Machine-learning estimates, not calculations

{"formula": "quartz-structured SiO2(0001) with a La(111) overlayer", "xc": "ML-predicted r2SCAN+rVV10", "remark": "this method failed a lab check: a work of adhesion's change between two substrates", "work of separation [J/m²]": 0.39}
{"formula": "TaRu(101) (P4/mmm) on top of BP(100) (F-43m)", "xc": "ML-predicted r2SCAN+rVV10", "remark": "this method failed a lab check: work of separation", "work of separation [J/m²]": 4.18}
{"formula": "Pm-3m RuAl(110) on Cmcm TlI(001)", "xc": "ML-predicted r2SCAN+rVV10", "remark": "this method failed a lab check: work of separation", "work of separation [J/m²]": 1.12}
{"formula": "TiAl3(001) (I4/mmm) on top of Rb2Se(110) (Fm-3m)", "xc": "ML-predicted r2SCAN+rVV10", "remark": "this method failed a lab check: work of separation", "work of separation [J/m²]": 0.75}